Machine-learning estimates for materials that may not exist (not calculations)

Formula & Symmetry & Case & Theory & Remark & Result \\
\hline
orthorhombic LiSr4ScN4(021) slab & Pmmn & - & ML-r2SCAN & - & surface energy 0.78 J m-2 \\
tetragonal Co5S4 & I4/m & - & ML-r2SCAN & - & room-temperature resistivity 51 micro-ohm cm \\
MoSeS & P63mc & C on S's site & ML-r2SCAN+rVV10 with HSE06 band edges & further charges may be stable & ε(0/-1) − E_v 0.47 eV \\
Pm-3m BaZrO3(100) on Pn-3m SiC2N4(110) & - & - & ML-r2SCAN+rVV10 & this method failed a lab check & work of separation W_sep 0.61 J m-2 \\
CsTmIn5CoTe4Rh28 & Pmm2 & (015) surface & ML-LDA & - & electron work function 4.30 eV \\
orthorhombic CsCe2S6(100) slab & Amm2 & - & ML-r2SCAN+rVV10 & - & electron work function 3.73 eV \\
monoclinic EuGe2I6 & C2/m & - & ML-HSE06 & - & predicted E_g 2.30 eV \\
orthorhombic KLiZnH4(001) slab & Cmcm & - & ML-r2SCAN & - & E_vac − E_VBM 5.14 eV \\